Estimates, from a fitted model

Columns: ML-estimated Young modulus [gigapascals]; ML-estimated bulk modulus [GPa]; ML-estimated formation enthalpy [eV/at.]
Fe0.02Pt0.98 is 178, 291, 0.01
Zr2Nb3C2N3 is 426, 277, -1.31
Al0.16Au0.64W0.88Co6.32 is 245, 215, 0.02
Mn1.96Se2.04 is 34.4, 46.9, -0.83
V3Si2 is 292, 192, -0.60
Ti3Mg0.055Al1.045C1.8 is 285, 158, -0.81
W0.4Nb0.6 is 184, 224, -0.06
La2Ti2S7 is 86, 70, -1.94
Al0.8Co5.056Y1.264W0.88 is 180, 159, -0.25
Hf0.92Ti0.08N0.98 is 413, 268, -1.93